These calculated values have been blurred a little, so none is exact

At the approximate HSE level, the (P<sub>C</sub>–Vac<sub>C</sub>) defect complex in 4H-SiC (P6<sub>3</sub>mc) shows a binding energy (positive if they attract) (Fermi level at the conduction band's bottom) of 1.84 eV.

According to approximate HSE, the (Al<sub>Ge</sub>–Vac<sub>O</sub>) defect complex in quartz-type GeO<sub>2</sub> (remark: a lower state of Al_Ge–v_O(+2) may be missing) has a binding energy (positive if they attract) (Al_Ge(0) + v_O(+2) → Al_Ge–v_O(+2)) of 0.88 eV.

According to approximate HSE, the (Y<sub>Hf</sub>–Vac<sub>O</sub>) defect complex in monoclinic HfO<sub>2</sub> has a binding energy (positive if they attract) (Fermi level at mid-gap) of 0.59 eV.

At the approximate HSE level, the (Ca<sub>Al</sub>–Ca<sub>Al</sub>) defect complex in AlN shows a binding energy (positive if they attract) (Ca_Al(-1) + Ca_Al(0) → Ca_Al–Ca_Al(-1)) of 0.22 eV.

At the approximate HSE level, the (Sr<sub>La</sub>–Vac<sub>La</sub>) defect complex in hexagonal La<sub>2</sub>O<sub>3</sub> (remark: Sr_La–v_La(+1) can rearrange into a lower defect; the host may rearrange around Sr_La–v_La(+1); a lower state of Sr_La–v_La(+1) may be missing; the host may rearrange around Sr_La(+1); the host may rearrange around v_La(0)) shows a binding energy (positive if they attract) (Sr_La(+1) + v_La(0) → Sr_La–v_La(+1)) of 1.55 eV.

According to approximate HSE, the (Zr<sub>Si</sub>–F<sub>i</sub>) defect complex in alpha-quartz SiO<sub>2</sub> (P3<sub>2</sub>21) (remark: Zr_Si–F_i can rearrange into a lower defect; F_i can rearrange into a lower defect) has a binding energy (positive if they attract) (between neutral defects) of 0.64 eV.

According to approximate HSE, the (Al<sub>Si</sub>–Te<sub>Si</sub>) defect complex in Si has a binding energy (positive if they attract) (Al_Si(-1) + Te_Si(+2) → Al_Si–Te_Si(+1)) of 1.38 eV.

According to approximate HSE, the (N<sub>O</sub>–Vac<sub>O</sub>) defect complex in bixbyite Sc<sub>2</sub>O<sub>3</sub> has a binding energy (positive if they attract) (between neutral defects) of 2.55 eV.